Calculated results with some random noise added

Crystal  Case  Functional  Remark  Result
wurtzite AlN  Zn_Al substitutional defect as a nearest neighbour of one S atom in place of a host N atom  approximate HSE06  at or just beyond a band edge in HSE06  thermodynamic 0/-1 level above the valence band 5.52 eV
Hf0.5Zr0.5O2 in hafnia's polar orthorhombic form, with Hf and Zr in alternate (001) planes  one Sr atom in place of a host Hf atom next to a single Ti atom replacing Hf  approximate HSE06  -  binding energy (positive if they attract) (Sr_Hf(-2) + Ti_Hf(-1) → Sr_Hf–Ti_Hf(-3)) -0.33 eV